# A fitted model's guesses for materials that may not exist

With ML-DFT (r2SCAN), we obtain for Zn16NbW7O32 in C2 a modulus of rigidity (G) of 35.6 GPa. With ML-DFT (r2SCAN), we obtain for ScCo2BeGe2 in P6/mmm, No. 191 a modulus of rigidity (G) of 78 GPa. Calculations on Sr3SnTe4 in P4/mmm, No. 123 with ML-r2SCAN+rVV10 yield a modulus of rigidity (G) of 23.8 GPa. With ML-DFT (r2SCAN), we obtain for PbAg2O2 in P-3m1 a modulus of rigidity (G) of 17.1 GPa. With ML-r2SCAN+rVV10, we obtain for Sc2SbTe3 in P4mm, No. 99 a modulus of rigidity (G) of 33.4 GPa. With ML-DFT (r2SCAN), we obtain for double perovskite LiLa2TaO6 a modulus of rigidity (G) of 56 GPa. With ML-r2SCAN+rVV10, we obtain for (NH4)3KSn4Cl12 in P1, No. 1 a modulus of rigidity (G) of 5.4 GPa. With ML-r2SCAN+rVV10, we obtain for Pd6SnBi2 in C2221, No. 20 a modulus of rigidity (G) of 29.6 GPa.